Machine-learning estimates, not calculations

Crystal & Method & Interface separation energy [J m-2] \\
\hline
NbIr(101) [P4/mmm]/ScAl$_{3}$(100) [Pm$\bar{3}$m] & ML-estimated r2SCAN+rVV10 & 3.98 \\